Surrogate-model predictions

At the estimated r²SCAN+rVV10 level, a film of ScAl<sub>3</sub>(110) on YPd<sub>3</sub>(110) shows a separation work of 4.4 J/m2.
At the estimated r²SCAN+rVV10 level, a film of InGaO<sub>3</sub>(10-12) on AgCd<sub>2</sub>GaS<sub>4</sub>(100) shows a separation work of 1.2 J/m2.
According to estimated r²SCAN+rVV10, a film of Re(0001) on YB<sub>12</sub>(110) has a separation work of 5.2 J/m2.
At the estimated r²SCAN+rVV10 level, Cmcm YSi(001) on Pm-3m VTc(111) shows a separation work of 3.3 J/m2.
According to estimated r²SCAN+rVV10, the Hf(0001)–OsB<sub>2</sub>(110) interface (remark: this method has passed no lab check, and failed one on pairs that react) has an ideal work of separation (W<sub>sep</sub>) of 5.3 J/m2.
At the estimated r²SCAN+rVV10 level, F-43m GaP(100) on Fdd2 TiP2S6(100) shows a separation work of 0.3 J/m2.
According to estimated r²SCAN+rVV10, a film of Bi<sub>2</sub>MoO<sub>6</sub>(100) on PdS<sub>2</sub>(001) has a separation work of 0.5 J/m2.
At the estimated r²SCAN+rVV10 level, a film of KNO<sub>3</sub>(11-20) on RbSmO<sub>2</sub>(10-14) shows a separation work of 0.6 J/m2.